MnZnCuAg in No. 8 / ML-r²SCAN / formation enthalpy: -0.01 eV atom⁻¹